Estimated by a model fitted to DFT

R-3c AlF3(10-14) on Pbcn AlTaO4(010) by estimated r2SCAN+rVV10 -> work of separation 1.36 J/m²
Pnma BaI$_2$(100) covered by P4/nmm Ta$_2$Se(001) by estimated r2SCAN+rVV10 (remark: this method failed a lab check: work of separation) -> work of separation 0.23 J/m²
R-3m Sr$_2$NI(11-20) covered by Pnma ZrPtGe(001) by estimated r2SCAN+rVV10 (remark: this method failed a lab check: work of separation) -> work of separation 1.17 J/m²
Cmcm CaPtO$_3$(010) covered by R3m MoS$_2$(0001) by estimated r2SCAN+rVV10 -> work of separation 0.82 J/m²
P6$_3$/mmc Mg(0001) covered by P-3m1 PdTe$_2$(0001) by estimated r2SCAN+rVV10 -> work of separation 1.23 J/m²
P-3m1 Hf$_2$N$_2$S(0001) covered by P6$_3$/mmc Dy(0001) by estimated r2SCAN+rVV10 (remark: this method failed a lab check: work of separation) -> work of separation 3.09 J/m²
Pm-3m YbHg(111) on P42/mnm TaO2(100) by estimated r2SCAN+rVV10 -> work of separation 1.5 J/m²
P4/nmm BaHCl(001) covered by Pbcn FeAl$_3$Si$_2$(100) by estimated r2SCAN+rVV10 (remark: this method failed a lab check: work of separation) -> work of separation 0.33 J/m²
Fm-3m InTe(100) on R-3 MgTiO3(0001) by estimated r2SCAN+rVV10 (remark: this method failed a lab check: work of separation) -> work of separation 0.58 J/m²
Ag(001) coating on Si-terminated W5Si3-structured W$_5$Si$_3$(110) by estimated r2SCAN+rVV10 (remark: this method has passed no lab check, and failed one on pairs that react) -> work of separation 2.02 J/m²
Pnma Ir2Si(010) on Fd-3m TiW(110) [bcc (110)] by estimated r2SCAN+rVV10 -> work of separation 6.12 J/m²
P6$_3$/mmc SrIn$_2$P$_2$(0001) covered by R-3c Al$_2$O$_3$(0001) by estimated r2SCAN+rVV10 -> work of separation 1.02 J/m²
P2$_1$/c SrBiO$_3$(010) covered by I-42d CdSnAs$_2$(110) by estimated r2SCAN+rVV10 -> work of separation 1.46 J/m²
Pm-3m TbZn(110) covered by Pm-3m Sc$_3$InN(110) by estimated r2SCAN+rVV10 -> work of separation 2.22 J/m²
P-3m1 Ti2O(0001) on 4H SiC(10-10) by estimated r2SCAN+rVV10 (remark: this method failed a lab check: work of separation) -> work of separation 4.81 J/m²
Fm-3m NaCl(100) covered by P-6m2 NbN(10-11) by estimated r2SCAN+rVV10 (remark: this method failed a lab check: work of separation) -> work of separation 0.96 J/m²
P6$_3$mc CuI(10-10) covered by P6$_3$/mmc Ti$_2$InN(0001) by estimated r2SCAN+rVV10 (remark: this method failed a lab check: work of separation) -> work of separation 2.15 J/m²
Pm-3m MgPd(100) covered by P4$_2$/mnm RuO$_2$(110) by estimated r2SCAN+rVV10 -> work of separation 3.58 J/m²
Im-3m W(110) covered by Pm-3m SrHg(100) by estimated r2SCAN+rVV10 -> work of separation 2.47 J/m²
Fm-3m CaO(100) covered by R-3m RbErO$_2$(0001) by estimated r2SCAN+rVV10 -> work of separation 0.17 J/m²
P6$_3$/mmc Lu(10-10) covered by Pm-3m YMg(100) by estimated r2SCAN+rVV10 -> work of separation 2.05 J/m²
P63/mmc Os(0001) on Fm-3m NdTe(100) by estimated r2SCAN+rVV10 -> work of separation 2.5 J/m²
P-3m1 Co$_2$AlSi$_2$(0001) covered by Pm-3n V$_3$Ge(111) by estimated r2SCAN+rVV10 -> work of separation 4.7 J/m²
P63/mmc Mg(10-10) on Pnma GdGaO3(110) by estimated r2SCAN+rVV10 (remark: this method failed a lab check: work of separation) -> work of separation 1.55 J/m²